{"formula": "Ca7Cu8MgO16 (calcium copper magnesium oxide)", "sg": "P-4m2", "xc": "ML-HSE06", "estimated VBM–CBM gap [eV]": 2.5}